Surrogate-model predictions

crystal; symmetry; system; theory; result
BaHf(GaO3)2; R-3c; -; ML-r2SCAN+rVV10; elastic shear modulus 42 GPa
TaS2; R3m; neutral S vacancy, S-rich; ML-r2SCAN+rVV10; energy of formation 2.9 eV